Estimates for ideal, clean interfaces

compound  method  remark  work of separation [J/m^2]
hexagonal ScB$_2$(11-20) deposited on MoSi2-type OsAl$_2$(101)  estimated r²SCAN+rVV10  this method failed a lab check: work of separation  3.55
rhombohedral MoB$_2$(01-12) deposited on monoclinic Pt$_3$Si(11-1)  estimated r²SCAN+rVV10  -  3.62
Hf(0001) on WO3(001) (monoclinic tungsten trioxide structure)  estimated r²SCAN+rVV10  this method failed a lab check: a work of adhesion's change between two substrates  3.23
cubic ScSe(100) deposited on hexagonal GaN(11-20)  estimated r²SCAN+rVV10  this method failed a lab check: work of separation  1.98
Cc Cu2SiSe3(010) on F-43m InSb(110)  estimated r²SCAN+rVV10  -  0.57
C15 LuIr$_2$(110) deposited on cubic AlP(110)  estimated r²SCAN+rVV10  this method failed a lab check: work of separation  3.18
CsCl-type TlCl(100) deposited on anti-Ruddlesden–Popper Ca$_4$Bi$_2$O(001)  estimated r²SCAN+rVV10  -  0.43
hexagonal Ru(10-10) deposited on hexagonal InN(10-10)  estimated r²SCAN+rVV10  this method failed a lab check: work of separation  2.81
P3121 IrGe4(10-11) on P-6m2 MoP(10-10)  estimated r²SCAN+rVV10  -  1.99
Rh(001)/rhenium diboride-type ReB$_2$(10−10)  estimated r²SCAN+rVV10  this method has passed no lab check, and failed one on pairs that react  5.61
hexagonal ZrB$_2$(10-11) deposited on trirutile MgSb$_2$O$_6$(001)  estimated r²SCAN+rVV10  this method failed a lab check: work of separation  4.51
orthorhombic Cu$_3$Sn(001) deposited on antiperovskite Ti$_3$AlC(100)  estimated r²SCAN+rVV10  -  2.54
Fm-3m Ir(100) on R-3c InF3(10-14)  estimated r²SCAN+rVV10  this method failed a lab check: work of separation  1.36
hexagonal WC(11-20) deposited on tetragonal K$_2$HgO$_2$(110)  estimated r²SCAN+rVV10  this method failed a lab check: work of separation  2.43
orthorhombic ZrPtGe(100) deposited on tetragonal TmOI(001)  estimated r²SCAN+rVV10  this method failed a lab check: work of separation  1.15
WC-type ZrTe(11-20) deposited on cubic PbTe(110)  estimated r²SCAN+rVV10  this method failed a lab check: work of separation  1.11
Pmmn Ag3Sn(100) on Pnma PtSi(100)  estimated r²SCAN+rVV10  -  2.21
cubic BP(110) deposited on half-Heusler YPtSb(110)  estimated r²SCAN+rVV10  -  1.85
tetragonal PaAs$_2$(001) deposited on 1:2 ordered perovskite Ba$_3$MgNb$_2$O$_9$(01-11)  estimated r²SCAN+rVV10  this method failed a lab check: work of separation  1.34
cubic MgAu(110) deposited on tetragonal Zr$_2$Si(211)  estimated r²SCAN+rVV10  -  2.44
cubic Nb$_3$Pt(110) deposited on γ′-Cu$_3$Al(100)  estimated r²SCAN+rVV10  -  3.67
rhombohedral IrF$_3$(0001) deposited on hexagonal MoS$_2$(0001)  estimated r²SCAN+rVV10  -  0.65
C2/m CuAl(001) on R32 Ni3Se2(01-12)  estimated r²SCAN+rVV10  -  1.79
I4/mcm Co2B(211) on P42/mmc PtS(101)  estimated r²SCAN+rVV10  this method failed a lab check: work of separation  2.32
R-3c Ni3C(01-12) on Pm-3m PdCu3(110)  estimated r²SCAN+rVV10  -  3.9
Pa-3 PdAs2(100) on Cmcm ZrGe2(010)  estimated r²SCAN+rVV10  -  2.34
cubic Laves phase HfMo$_2$(100) deposited on hexagonal Sr(0001)  estimated r²SCAN+rVV10  -  2.13
rhombohedral CuFeO$_2$(01-12) deposited on cubic SrS(100)  estimated r²SCAN+rVV10  -  0.68
hexagonal SrPd$_5$(0001) deposited on hexagonal CuS(0001)  estimated r²SCAN+rVV10  -  2
K(110) on RuSi(110) (caesium chloride structure)  estimated r²SCAN+rVV10  this method has passed no lab check, and failed one on pairs that react  1.14
CsCl-type LiTl(110) deposited on sillenite Bi$_{12}$GeO$_{20}$(100)  estimated r²SCAN+rVV10  this method failed a lab check: work of separation  1.24
C49 ZrSi$_2$(001) deposited on orthorhombic CuTe(001)  estimated r²SCAN+rVV10  -  0.61